| compound | space group | functional | result |
|---|---|---|---|
| Al7Se10 | R32 | ML-HSE | estimated least direct gap 3.3 eV |
| Rb2CoF7 | P21/c | ML-r2SCAN+U | estimated least direct gap 1.2 eV |
| Pr9TaSb2O21 | P2_12_12_1 | ML-r2SCAN+U shifted to the HSE06 gap | onset of direct absorption at 10 per μm 5.8 eV |
| Ca3Au4Si4 | Immm | ML-r²SCAN | cohesive energy with spin-orbit coupling 4.2 eV/atom |